Estimates, from a fitted model

For each compound: ML-estimated bulk modulus B [GPa]; ML-estimated formation enthalpy [eV per atom]; ML-estimated Young's modulus [GPa]; ML-estimated volume per atom [Å³]
Si<sub>4</sub>P<sub>3</sub> = 62 -0.20 116 18.97
P42/mnm MgFe2F6 = 100 -3.0 101 11.72
KZnPS4 = 21 -0.9 29.6 24.7
ScNO<sub>3</sub> = 69 -1.8 77 12.01
Ni<sub>0.85</sub>Mn<sub>0.15</sub>Cr<sub>2</sub>Se<sub>4</sub> = 66 -0.64 91 18.36
SrK<sub>2</sub>F<sub>3</sub> = 35 -3.0 44.7 20.5
Al<sub>0.6675</sub>Mg<sub>0.2225</sub>B<sub>2</sub> = 170 -0.21 328 8.62
Al<sub>2</sub>O<sub>7</sub>SrY<sub>2</sub> = 180 -3.7 264 11.27
Bi<sub>2</sub>Te<sub>1.75</sub>S<sub>1.11</sub>Se<sub>0.08</sub> = 39 -0.23 48.0 30.7
Nb<sub>2</sub>SnN = 190 -0.72 195 15.16
MoW7 = 310 -0.02 394 15.75
Pd<sub>2</sub>CuP = 140 -0.41 107 13.64
MgGeSb<sub>2</sub> = 49 -0.16 52 30.4
LaTbGe = 58 -0.8 86 28.1
Fe0.98Li0.02O = 150 -1.4 136 10.05
GeS3V = 43 -0.78 63 19.27
Ca(FeS<sub>3</sub>)<sub>4</sub> = 74 -0.65 115 17.22
CuIn<sub>2</sub>Se<sub>4</sub> = 38 -0.55 46.9 25.9
Ru2O(PO4)2 = 71 -1.8 127 11.50
TbGd<sub>3</sub>Al<sub>14</sub>Ni<sub>4</sub> = 100 -0.58 160 17.37
Al<sub>2</sub>OC = 190 -1.6 270 10.96
Co2PrSb2 = 77 -0.59 121 19.61
HfBi = 90 -0.44 116 24.6
BaSi9Ni2 = 100 -0.28 153 16.66